Surrogate-model predictions

| crystal | functional | remark | ideal work of separation [J/m2] |
|---|---|---|---|
| Ti$_{2}$GaN(0001)/ferroelectric orthorhombic HfO$_{2}$(100) stack | ML-r2SCAN+rVV10 | this method failed a lab check: work of separation | 3.1 |
| Mo$_{2}$B(001)/Al(100) stack | ML-r2SCAN+rVV10 | - | 4.47 |